Estimates, from a fitted model

Table. ML-estimated volume per atom [Å³].
H4 Ni1 Ru1 Y1 (P2₁3), 9.03
GaSb₀.₉₉₇N₀.₀₀₃, 28.4
B1 Ba1 Cu1 Nd1 O5, 12.68
Al7 Rb4 Sn2, 31.3
Pb1 Pd1 (P6₃/mmc), 21.1
Rb2TeI5Cl (P21/c), 41.0
Ga4 H4 I1, 19.65
K4SmSb2, 40.6
CaSb2Se0.1H1.9F14, 14.59
B1 Mo1 O6 Y1, 11.63
Cu6 I1 P1 S5, 18.26
Dy2 O5 Pt1 Sr1 (P4/mbm), 13.46
Cl1 H2 O5 S1 Tb1, 12.82
As1 Li1 S3 Sr1, 22.8
B3 F19 Sr5, 13.65
Ag4As4H2Se13, 23.3
Eu3Ge7, 22.6
Sr₀.₇Mg₀.₃H₄N₂ (I4₁/acd), 10.59
InAs₁.₉₄P₀.₀₆H₁₈C₆Cl₃, 12.22
Al3 Ba3 Ge2 O14 Sb1, 14.35
Co2 Ni1 Se4, 16.38
KRb2P3Se6, 30.4
Cr6 K2 O19 Y2, 15.34
Sr2FeCeAsO3, 17.64